Approximate values from a learned model for materials that may not exist (not first-principles results)

Zr3MnCr3IrO16 (Immm), iridium–zirconium anti-site defect pair, charge: 0 by ML-r²SCAN -> E_f (close antisite pair) 0.69 eV